BaAl5 [Pmmn, no. 59] was studied in ML-r²SCAN, where its minimum plasma frequency equals 3.0 eV. Within ML-r²SCAN, Fe5V2 [I4/mmm, no. 139] is found to have a minimum plasma frequency of 2.7 eV. Within ML-r²SCAN, Sn2Pt2La3 [Immm, no. 71] is found to have a minimum plasma frequency of 1.6 eV. Within ML-r²SCAN, Ni3Ga [I4/mmm, no. 139] is found to have a minimum plasma frequency of 4.3 eV. PdRh2La6Te3 [C2/m, no. 12] was studied in ML-r2SCAN+rVV10, where its minimum plasma frequency equals 2.2 eV. Ce4Ni3N7 [Immm] was studied in ML-r2SCAN+rVV10, where its minimum plasma frequency equals 0.4 eV. Within ML-r²SCAN, Ta2Hf [C2/m, no. 12] is found to have a minimum plasma frequency of 3.6 eV. Within ML-r2SCAN+rVV10, BiOs5Te2 [I4/mmm, no. 139] is found to have a minimum plasma frequency of 1.7 eV. Within ML-r²SCAN, Al3Ta9Ca [Cmcm, no. 63] is found to have a minimum plasma frequency of 2.1 eV. Within ML-r²SCAN, Pd11Al9Ca3Ba [P1, no. 1] is found to have a minimum plasma frequency of 2.7 eV. Within ML-r²SCAN, La2HfPd2 [C2/m] is found to have a minimum plasma frequency of 2.3 eV. Within ML-r²SCAN, Bi3Ti2Ba5Sb [I4mm, no. 107] is found to have a minimum plasma frequency of 0.5 eV. MnIrSi2 [Cm] was studied in ML-r²SCAN, where its minimum plasma frequency equals 1.9 eV. Within ML-r²SCAN, Pd4Rh5V4 [I-4, no. 82] is found to have a minimum plasma frequency of 2.3 eV. CrFe2Pd5 [Pbam] was studied in ML-r²SCAN, where its minimum plasma frequency equals 3.6 eV. Within ML-r²SCAN, Pt8CuAlMn7Sc8 [Imma, no. 74] is found to have a minimum plasma frequency of 1.7 eV. Ge2GaAuAl4 [Amm2, no. 38] was studied in ML-r²SCAN, where its minimum plasma frequency equals 2.8 eV. Within ML-r²SCAN, Ti13Rh4 [C2/m, no. 12] is found to have a minimum plasma frequency of 1.7 eV. Al3Ag4 [Immm, no. 71] was studied in ML-r²SCAN, where its minimum plasma frequency equals 6.1 eV. AuLa2Si2 [C2/m, no. 12] was studied in ML-r²SCAN, where its minimum plasma frequency equals 1.5 eV. Within ML-r²SCAN, SnTaGe2 [P-4m2, no. 115] is found to have a minimum plasma frequency of 3.0 eV. Mn6MgSb6 [P6/mmm, no. 191] was studied in ML-r²SCAN, where its minimum plasma frequency equals 2.6 eV. Within ML-r²SCAN, SrMg11Au [C2/m] is found to have a minimum plasma frequency of 4.4 eV. Within ML-r²SCAN, AuInSr2 [Amm2, no. 38] is found to have a minimum plasma frequency of 2.4 eV. NbAs6PdRuRh3 [C2/m, no. 12] was studied in ML-r²SCAN, where its minimum plasma frequency equals 2.3 eV. Cu2PdCaC [P4/mmm, no. 123] was studied in ML-r²SCAN, where its minimum plasma frequency equals 3.2 eV. Within ML-r²SCAN, Sn4Ba3Ge7 [C2/m, no. 12] is found to have a minimum plasma frequency of 1.1 eV. Au2AgV3 [P4/mmm, no. 123] was studied in ML-r²SCAN, where its minimum plasma frequency equals 2.9 eV. Within ML-r²SCAN, NiSc2As4Si2 [I4/mmm, no. 139] is found to have a minimum plasma frequency of 2.6 eV. HfTe [Pnma, no. 62] was studied in ML-r²SCAN, where its minimum plasma frequency equals 1.7 eV. Zr2Cu3Sb4 [P63/mmc] was studied in ML-r²SCAN, where its minimum plasma frequency equals 2.4 eV. Within ML-r²SCAN, As2Ir2AuGa3 [P4/mbm, no. 127] is found to have a minimum plasma frequency of 3.3 eV.